ScGaPd2 in P4/mmm by ML-r²SCAN → L* (CIELAB colour) 72.8
Zr5Na5S20Br4Cl6 in P-1 by ML-r2SCAN+U shifted to the HSE06 gap → direct absorption coefficient at 589 nm 0.2 per μm
ZnCdK2As2 in Ibam by ML-r2SCAN+rVV10 → cohesive energy (E_coh) 2.38 eV per atom
Zn4CdTe4Se in Imm2, Li-on-Zn substitution (Li_Zn), in the growth environment that most promotes this defect by ML-r2SCAN+rVV10 with HSE06 band edges (remark: further charges may be stable) → formation energy E_f of the defect with charge -1 for a Fermi level at the top of the valence band 0.92 eV
BaZrN2 in P4/nmm, Cr on Zr's site, in the growth that favours it most by ML-r2SCAN with HSE06 band edges (remark: further charges may be stable) → formation energy E_f of the defect with charge +2 for a Fermi level at the top of the valence band -0.44 eV
RbBe2BO3F2 in R-3c by ML-r²SCAN → splitting between the lowest and second-lowest conduction bands 1.49 eV
Mn3F4 in I-42d by ML-r²SCAN → logarithmic volume derivative of the magnetic moment 0.07
Bi6NbYBa2O15 in Fm-3m, at a temperature of 300 K by ML-r²SCAN → median relaxation time τ of the heat carriers 3.33 ps
Zn2Ge3Al7 in P2/m by ML-r²SCAN → real dielectric function ε_1(633 nm) -28.6
Ba3Te2S in Cc by ML-r2SCAN+rVV10 → transverse sound velocity 1.87 km/s
ZnPd2 in I4/mmm, neutral vacant Pd site (Va_Pd), palladium chemical potential at its upper limit by ML-r²SCAN → total magnetic moment change ΔM 0.00 μ_B
C24H24I2S2Pa2 in P-1 by ML-HSE06 → predicted min. direct gap 2.73 eV